According to ML-PBEsol+U, Cs3NdHf7Sb4O27 (P-31m) (remark: without LO-TO splitting) has a maximum zone-center phonon frequency (no LO-TO splitting) of 775 1/cm.

According to ML-HSE, CuFe2O6 (Cmc21) has a predicted energy band gap of 0.85 eV.

According to an ML model of a dielectric-dependent hybrid + spin-orbit coupling, NaTaO3/LaGaO3, strained to GdScO3 (001) (remark: this method failed a lab check) has a VBO (NaTaO3 − LaGaO3) of -0.10 eV.

At the ML-r²SCANh level, Tl2Cu2BaTe4 (P3) shows a predicted energy band gap of 1.11 eV.

According to ML-r²SCAN+rVV10, KPaTe2Cl (P21/m) has an effective mass of a hole (m*_h) of 21.8 m₀.

According to an ML model of a dielectric-dependent hybrid + spin-orbit coupling, β-(Al0.125Ga0.875)2O3/β-In2O3, strained to β-Ga2O3 (−201) (remark: this method failed a lab check) has a VBO (β-Al0.25Ga1.75O3 − β-In2O3) of -0.68 eV.

According to an ML model of a dielectric-dependent hybrid + spin-orbit coupling, La0.5Bi0.5InO3/SrZrO3 on LaScO3(001) (remark: this method failed a lab check) has a CBO (SrZrO3 − La0.5Bi0.5InO3) of 0.77 eV.

According to ML-r²SCAN with HSE06 band edges, Nb3Sb on ZnO(0001) (remark: this method failed a lab check) has an n-type barrier height of -0.58 eV.

According to ML-r²SCAN+rVV10, the (01-11) surface of GeW8Se7S8 (P3m1) has a specific surface energy of 1.26 J/m2.

According to ML-r²SCAN+rVV10 with HSE06 band edges, monolayer PbI2 on Pb(110) (remark: this method failed a lab check) has an n-type barrier height of -0.28 eV.

According to ML-HSE, LaBi3TeO8 (Cm) has an electronic dielectric constant of 5.05.

At the ML-HSE level, the (3-2-12) surface of BiAuP2S6 (R3) (from the bulk band edges) shows an ionization potential of 6.41 eV.

At the ML-r²SCAN level, BaSrSb2F10 (P21/c) (remark: without LO-TO splitting) shows a maximum zone-center phonon frequency (no LO-TO splitting) of 546 1/cm.

According to ML-r²SCAN, the (015) surface of In3Cu4Si4 (Immm) has a work function φ of 4.36 eV.

At the ML-HSE06 on a learned potential's paths level, Ga migration by the interstitial mechanism in Ga3Sc5O12 (Ia-3d) (charge: 3, path: the easiest) shows a diffusion barrier of 1.15 eV.

At the ML-r²SCAN level, Ag2PtIn (Pmmn) shows an E_f of -0.22 eV/atom.